{"formula": "La4RuCo12", "sg": "Im-3m", "xc": "ML-r²SCAN", "interband ε2 (1 eV)": 37}
{"formula": "cubic Sn₄MnMo", "sg": "F4̄3m", "xc": "ML-r²SCAN", "interband ε2 (1 eV)": 32}
{"formula": "trigonal Mn₁₂Ag₆La", "sg": "P3̄", "xc": "ML-r²SCAN", "interband ε2 (1 eV)": 38}
{"formula": "Hf9V2Ag3Sb8P2", "sg": "Immm", "xc": "ML-r²SCAN+rVV10", "interband ε2 (1 eV)": 27}
{"formula": "tetragonal SnPd₉Mg₂", "sg": "P4/mmm", "xc": "ML-r²SCAN", "interband ε2 (1 eV)": 33}
{"formula": "CoRh2Ir8", "sg": "C2/m", "xc": "ML-r²SCAN", "interband ε2 (1 eV)": 92}
{"formula": "orthorhombic ZnAu₂Y₆", "sg": "Immm", "xc": "ML-r²SCAN", "interband ε2 (1 eV)": 36}
{"formula": "rhombohedral GdHCl", "sg": "R3̄m", "xc": "ML-r²SCAN+rVV10", "interband ε2 (1 eV)": 7}
{"formula": "hexagonal Sn₅PdMg₃", "sg": "P6̄2m", "xc": "ML-r²SCAN", "interband ε2 (1 eV)": 48}
{"formula": "tetragonal Ag₂SmSi₂", "sg": "I4/mmm", "xc": "ML-r²SCAN", "interband ε2 (1 eV)": 27}
{"formula": "hexagonal Cu₃Pd₂", "sg": "P6₃/mmc", "xc": "ML-r²SCAN", "interband ε2 (1 eV)": 34}
{"formula": "monoclinic Ag₃NiHf₂", "sg": "Pm", "xc": "ML-r²SCAN", "interband ε2 (1 eV)": 25}
{"formula": "trigonal Ti₄TeSb₂P", "sg": "P3̄m1", "xc": "ML-r²SCAN", "interband ε2 (1 eV)": 31}
{"formula": "Ba2Sn3Ge", "sg": "Pmm2", "xc": "ML-r²SCAN", "interband ε2 (1 eV)": 21}
{"formula": "Ba2Rh3Si5", "sg": "Ibam", "xc": "ML-r²SCAN", "interband ε2 (1 eV)": 34}
{"formula": "cubic SnIn₇Sr₂", "sg": "I4̄3m", "xc": "ML-r²SCAN", "interband ε2 (1 eV)": 35}
{"formula": "rhombohedral Ni₅Ga₄Zr₁₁Ge", "sg": "R3m", "xc": "ML-r²SCAN", "interband ε2 (1 eV)": 40}
{"formula": "Y2Pt4MnGe3", "sg": "P-4m2", "xc": "ML-r²SCAN", "interband ε2 (1 eV)": 30}
{"formula": "hexagonal In₃PtMg₃Sb₂", "sg": "P6̄2m", "xc": "ML-r²SCAN", "interband ε2 (1 eV)": 19}
{"formula": "Zr3Pd2Ag9", "sg": "Immm", "xc": "ML-r²SCAN", "interband ε2 (1 eV)": 37}
{"formula": "hexagonal GaInCa", "sg": "P6̄m2", "xc": "ML-r²SCAN", "interband ε2 (1 eV)": 10}
{"formula": "orthorhombic Pb₂La₅N₂", "sg": "Pbam", "xc": "ML-r²SCAN", "interband ε2 (1 eV)": 16}
{"formula": "orthorhombic NiBa₃As₄", "sg": "Immm", "xc": "ML-r²SCAN+rVV10", "interband ε2 (1 eV)": 7}
{"formula": "tetragonal ScTaBi₂O", "sg": "P4/mmm", "xc": "ML-r²SCAN+rVV10", "interband ε2 (1 eV)": 19}